Hf2Pb5Sn3 in Cmmm, (100) surface
functional: an ML model of the study of adsorption in HSE06 (starting from r2SCAN's structures)
hybrid-DFT (HSE06) adsorption energy for *O: -0.74 eV

AgMg(110)/cubic perovskite-structured KMgF3(110)
functional: ML-r2SCAN+rVV10
remark: this method failed a lab check
work of separation: 0.68 J m-2

V in Im-3m, dilute Sr solute
functional: ML-r²SCAN
solution enthalpy referenced to the pure solute element: 4.61 eV

MgPdCu in Pnma
functional: ML-r²SCAN
modulus of rigidity (G): 36.8 GPa

triclinic C12H8Cu3N14O6 in P-1
functional: ML-r2SCAN+rVV10
predicted bandgap: 1.24 eV

monoclinic VGaMg2N4 in Pc
functional: ML-r2SCAN+rVV10
electron effective mass m*: 2.37 mₑ

LaBiCu2O2Se2 in P4mm, Zr on La's site
functional: ML-r2SCAN with HSE06 band edges
remark: further charges may be stable
charge-state transition level (+1/0) referenced to the VBM: 1.04 eV

β-AlxIn1−xGaO3 (x = 0.75)/β-(AlxGa1−x)2O3 (x = 0.375) heterostructure, coherently strained to (010)-oriented β-Al1.25Ga0.75O3
functional: an ML model of a dielectric-dependent hybrid+SOC
remark: this method failed a lab check
hole barrier from the first layer into the second layer: 0.05 eV

Sc3FeO in Pm-3m
functional: ML-r²SCAN
intrinsic resistivity at 300 K: 66 uOhm cm

orthorhombic SrNbO3(100)/cubic CaO(100) contact
functional: ML-r2SCAN+rVV10 with HSE06 band edges
remark: this method failed a lab check
Schottky barrier height for electrons: 1.40 eV

Hf2O(PO4)2 in Cmce, Hf vacancy
functional: ML-HSE06
remark: further charges may be stable
charge-state transition level (+1/0) referenced to the VBM: 1.12 eV

Tl2YbP2S7 in P-1
functional: ML-HSE06
predicted bandgap: 1.93 eV